| Crystal | Symmetry | System | Functional | Result |
|---|---|---|---|---|
| Hg3CdTe4 | P-43m | interstitial F | ML-r²SCAN+rVV10, against HSE06's band edges | deepest defect level measured from the nearest band edge 0.077 eV |
| Y2IrPtRh3 | P4/mmm | - | ML-r²SCAN | visible light transmittance of a 10 nm film 25.3 % |